Estimates from a network trained on simulations for materials that may not exist (not calculations)

A (010)-oriented surface of monoclinic YAsO₄ (P2/c) was studied in ML-r2SCAN, where its VBM depth below vacuum equals 8.07 eV.
The (201) surface of LuAl3N4 (Cmmm) was studied in ML-r2SCAN, where its VBM depth below vacuum equals 3.82 eV.
A (131)-oriented surface of monoclinic Ag₂ZnNi₂TiO₆ (C2/m) was studied in ML-r2SCAN, where its VBM depth below vacuum equals 5.01 eV.
A (010)-oriented surface of orthorhombic InScO₃ (Pna2₁) was studied in ML-r2SCAN+rVV10, where its VBM depth below vacuum equals 6.71 eV.
Within ML-r2SCAN, a (023̄)-oriented surface of triclinic AgSr₂ICl₄ (P1̄) is found to have a VBM depth below vacuum of 6.45 eV.
A (101̄4)-oriented surface of rhombohedral CuPO₃ (R3̄c) was studied in ML-r2SCAN+U+rVV10, where its VBM depth below vacuum equals 5.71 eV.
The (100) surface of Tl2Mn2(SO4)3 (P213) was studied in ML-r2SCAN+U, where its VBM depth below vacuum equals 6.35 eV.
A (0001)-oriented surface of rhombohedral Na₂PdPt₃S₆ (R3̄m) was studied in ML-r2SCAN+rVV10, where its VBM depth below vacuum equals 4.07 eV.
A (100)-oriented surface of tetragonal ZnAu₂SiS₄ (I4̄) was studied in ML-r2SCAN, where its VBM depth below vacuum equals 5.74 eV.
A (0001)-oriented surface of rhombohedral RbNbWN₄ (R3̄m) was studied in ML-r2SCAN+rVV10, where its VBM depth below vacuum equals 3.78 eV.
Within ML-r2SCAN, a (331)-oriented surface of cubic K₂NaGdH₆ (Fm3̄m) is found to have a VBM depth below vacuum of 4.41 eV.
The (131) surface of Ti6V4Si8O39 (C2/m) was studied in ML-r2SCAN, where its VBM depth below vacuum equals 7.44 eV.
A (100)-oriented surface of cubic Rb₂TlFeF₆ (Fm3̄m) was studied in ML-r2SCAN+U, where its VBM depth below vacuum equals 5.58 eV.
Within ML-r2SCAN, a (101̄0)-oriented surface of trigonal BaMnP₂S₈ (P3̄) is found to have a VBM depth below vacuum of 5.85 eV.
A (110)-oriented surface of cubic double perovskite Sr₂CaWO₆ was studied in ML-r2SCAN, where its VBM depth below vacuum equals 5.37 eV.
A (102)-oriented surface of monoclinic CaCuAgSnS₄ (P2₁) was studied in ML-r2SCAN, where its VBM depth below vacuum equals 5.21 eV.
The (113) surface of Zn3Fe2CS8 (P-4) was studied in ML-r2SCAN, where its VBM depth below vacuum equals 5.84 eV.
A (100)-oriented surface of monoclinic Li₃AlP₂O₈ (C2/c) was studied in ML-r2SCAN, where its VBM depth below vacuum equals 6.67 eV.
Within ML-r2SCAN, the (10-11) surface of BiSiS3 (R-3) is found to have a VBM depth below vacuum of 5.68 eV.
A (010)-oriented surface of orthorhombic FeClF (Pna2₁) was studied in ML-r2SCAN, where its VBM depth below vacuum equals 4.75 eV.
A (103̄)-oriented surface of monoclinic C₇H₈O (P2₁) was studied in ML-r2SCAN, where its VBM depth below vacuum equals 5.53 eV.
A (112̄0)-oriented surface of rhombohedral MnIn₃₁As₃₁S (R3m) was studied in ML-r2SCAN+rVV10, where its VBM depth below vacuum equals 5.09 eV.
Within ML-r2SCAN, a (111)-oriented surface of orthorhombic ZnMgPt₂O₆ (Pnma) is found to have a VBM depth below vacuum of 5.86 eV.
A (021̄)-oriented surface of triclinic Th₃TiO₈ (P1̄) was studied in ML-r2SCAN, where its VBM depth below vacuum equals 6.31 eV.